Estimated by a model fitted to DFT

According to ML-predicted HSE06, the nearest-neighbour pair of one Ta atom in place of a host Hf atom and the As-on-Hf substitution in monoclinic HfO2 in P21/c has an energy released by the reaction As_Hf(-3) + Ta_Hf(-1) → As_Hf–Ta_Hf(-4) of -0.11 eV.
At the estimated HSE06 level, the first-neighbour pair formed by one Na atom in an interstitial position and one Nb atom in place of a host Al atom in sapphire (Al2O3) shows a binding energy (positive if they attract) (Nb_Al(+2) + Na_i(+1) → Nb_Al–Na_i(+3)) of -0.69 eV.
At the estimated HSE06 level, a nearest-neighbor pair of S substituting for Si and an As_Si substitution in 4H-SiC in P63mc shows a binding energy with pair and constituents neutral of 0.48 eV.